Estimated by a model fitted to DFT

rutile SnO2 (space group P42/mnm), Al at a site normally held by Sn as a nearest neighbour of S occupying one O site | surrogate HSE06 | energy gain upon Al_Sn(-1) + S_O(0) → Al_Sn–S_O(-1) 0.34 eV
SiGe, ordered as zinc blende (the real alloy is random), Sn substituting for Ge beside a Bi atom occupying a Ge site | estimated HSE06 | binding energy (attraction positive) for Bi_Ge(+1) + Sn_Ge(0) → Bi_Ge–Sn_Ge(+1) -0.03 eV
β-Ga2O3, Ga_O substitutional defect with N occupying one O site as its nearest neighbour | ML-estimated HSE06 | binding energy of the pair in charge state +4 1.8 eV
zinc-blende InP, Si_In-N_i pair | ML-predicted HSE06 | binding energy with pair and constituents neutral 1.46 eV
monoclinic ZrO2, Sn on the Zr sublattice paired with substitutional F on the O site at nearest-neighbour distance | ML-HSE06 | association energy for F_O(+1) + Sn_Zr(-2) → F_O–Sn_Zr(-1) 0.71 eV
wurtzite GaN (space group P63mc), F_N-Lu_Ga pair | ML-estimated HSE06 | binding energy of the neutral pair 0.73 eV
diamond, B_C-V_C complex | estimated HSE06 | binding energy for B_C(-1) + v_C(-2) → B_C–v_C(-3) 1.3 eV
3C-SiC, one Ag atom in place of a host Si atom next to substitutional Ag on the Si site | estimated HSE06 | equilibrium binding energy at the valence band's top 0.04 eV
zircon-type ZrSiO4, first-neighbour pair formed by an extra Cr atom between lattice sites and Ta at a site normally held by Zr | estimated HSE06 | binding energy of the pair in charge state +1 0.67 eV
hexagonal La2O3, K_La substitutional defect directly beside substitutional C on the O site | estimated HSE06 | binding energy (positive if they attract) (Fermi level at mid-gap) 2.23 eV
zinc-blende GaP (space group F-43m), first-neighbour pair formed by the Si-on-Ga substitution and Na substituting for Ga | estimated HSE06 | charge-conserving binding energy for Na_Ga(-1) + Si_Ga(+1) → Na_Ga–Si_Ga(0) 0.62 eV
crystalline InGaZnO4, with Ga and Zn ordered in rows, B replacing a Zn atom paired with a Zr atom occupying a Zn site | surrogate HSE06 | binding energy of the pair in charge state +3 -0.26 eV
2H-WSe2, Nb on W's site next to Re on W's site | ML-HSE06 | binding energy (positive if they attract) (Nb_W(-1) + Re_W(+1) → Nb_W–Re_W(0)) 0.36 eV
B3 AlAs, H atom at an interstitial site beside a vacant As site | estimated HSE06 | charge-conserving binding energy for v_As(-1) + H_i(-1) → v_As–H_i(-2) 0.9 eV
θ-Al2O3 (space group C2/m), Be on Al's site next to Te on O's site | estimated HSE06 | binding energy (Fermi level at mid-gap) 0.89 eV
Hf0.5Zr0.5O2 in hafnia's polar orthorhombic form, with Hf and Zr in alternate (001) planes, Hf on Zr's site next to P on O's site | estimated HSE06 | energy released by the reaction Hf_Zr(0) + P_O(-1) → Hf_Zr–P_O(-1) 0.19 eV
α-quartz SiO2 (space group P3221), C-on-O substitution and a single Li interstitial on neighbouring sites | surrogate HSE06 | binding energy for C_O(+2) + Li_i(+1) → C_O–Li_i(+3) -1.64 eV
wurtzite AlN, K_i defect paired with one Sc atom in place of a host Al atom at nearest-neighbour distance | ML-HSE06 | binding energy (positive if they attract) (between neutral defects) 0.35 eV
bromellite (BeO), 1NN complex of Nb occupying one Be site with Ti on the Be sublattice | ML-predicted HSE06 | complex binding energy, Nb_Be(0) + Ti_Be(0) → Nb_Be–Ti_Be(0) 1.42 eV
diamond cubic Si, Cl_i interstitial next to an extra, interstitial Li atom | ML-estimated HSE06 | binding energy at E_F = the valence band's top -0.04 eV
cubic BAs (space group F-43m), C on As's site next to S on As's site | estimated HSE06 | binding energy (attraction positive) for C_As(-1) + S_As(+1) → C_As–S_As(0) 0.6 eV
ZB GaAs, interstitial Cu next to interstitial N | estimated HSE06 | binding energy (positive if they attract) (Fermi level at the conduction band's bottom) 1.01 eV
orthorhombic Si2N2O, Ti on Si's site next to interstitial Mn | ML-predicted HSE06 | E_B (neutral) 1.31 eV
m-HfO2, Ag at a site normally held by Hf with substitutional Li on the Hf site as its nearest neighbour | ML-estimated HSE06 | binding energy in the neutral charge state 1.16 eV
cubic ZnTe, P_Te-Sc_Zn pair | surrogate HSE06 | binding energy of the complex formed via P_Te(-1) + Sc_Zn(+1) → P_Te–Sc_Zn(0) 0.62 eV
cubic Y2O3, selenium replacing an oxygen atom paired with tungsten at an yttrium site | ML-estimated HSE06 | binding energy (attraction positive) for Se_O(0) + W_Y(+1) → Se_O–W_Y(+1) 0.91 eV
bixbyite In2O3, 1NN complex of Ga at a site normally held by In with P on the In sublattice | ML-HSE06 | energy released by the reaction Ga_In(0) + P_In(+2) → Ga_In–P_In(+2) 0.29 eV
wurtzite ZnO (space group P63mc), complex of a boron atom occupying a zinc site and interstitial nitrogen | ML-predicted HSE06 | binding energy (positive if they attract) (B_Zn(+1) + N_i(+1) → B_Zn–N_i(+2)) 0.43 eV
zinc-blende GaSb (space group F-43m), Mg_Ga substitutional defect and substitutional Ge on the Ga site side by side | ML-estimated HSE06 | binding energy of the 0 complex 0.23 eV
diamond-cubic Ge, P on Ge's site next to interstitial Cl | estimated HSE06 | binding energy in the neutral charge state 0.68 eV
fluorite CaF2, Mo on Ca's site next to interstitial K | ML-HSE06 | energy released by the reaction Mo_Ca(-2) + K_i(+1) → Mo_Ca–K_i(-1) 1.72 eV
hexagonal BN, Sr substituting for B beside B at a N site | surrogate HSE06 | binding energy (positive if they attract) (Fermi level at the valence band's top) 4.45 eV